| formula | space group | system | method | remark | result |
|---|---|---|---|---|---|
| Bi$_{3}$GaO$_{6}$ | P2/m, monoclinic | - | ML-r2SCAN+rVV10 | - | formation energy -1.47 eV per atom |
| bilayer Pb2NiSe4 | - | - | ML-r2SCAN+rVV10 | this method failed a lab check | separation work 0.407 J/m^2 |
| Fe$_{2}$S$_{3}$Tl | Cmcm, orthorhombic | 300 K | ML-DFT (r2SCAN) | - | κ$_{lat}$ without phonon-isotope scattering 0.87 W/m-K |
| junction between In$_{0.3125}$Al$_{0.6875}$As$_{0.375}$P$_{0.625}$ and AlAsP (P content 25%), (001) orientation, at the in-plane lattice constant of GaAs | - | - | ML-HSE06 + SOC | this method failed a lab check | VBM of In$_{0.3125}$Al$_{0.6875}$As$_{0.375}$P$_{0.625}$ relative to AlAs$_{0.75}$P$_{0.25}$ 0.02 eV |
| HRb$_{2}$SbZn | Pca2$_{1}$, orthorhombic | - | ML-hybrid DFT (HSE06) | - | estimated band gap 2.02 eV |
| Ag4Zn3Al | P4/mmm | (212) surface | ML-DFT (r2SCAN) | - | work function Φ 4.42 eV |
| amorphous ZrO$_{2}$ covered by largely disordered HfY | - | - | ML-DFT (r2SCAN) | a learned potential made the glass; this method failed a lab check | effective metal work function 3.52 eV |
| Ge$_{2}$Ni$_{11}$Te$_{4}$ | P4mm, tetragonal | - | ML-DFT (r2SCAN) | without LO-TO splitting | ω$_{max}$(Γ) 307 cm-1 |
| Dy2Mn12P7 | P-6 | - | ML-DFT (r2SCAN) | - | modulus of rigidity 78 GPa |
| tetragonal InGaAs$_{2}$ (100) [zincblende (110)]/cubic Si (111) heterojunction | - | - | ML-r2SCAN+rVV10 with HSE06 band edges | - | VBM of InGaAs$_{2}$ relative to Si -0.04 eV |
| Ca$_{10}$CoCuYb$_{2}$ | P4/mmm, tetragonal | - | ML-DFT (r2SCAN) | - | modulus of rigidity 11.9 GPa |
| RbInHfS4 | Imma | - | ML-DFT (r2SCAN) | - | hole eff. mass 1.03 m_0 |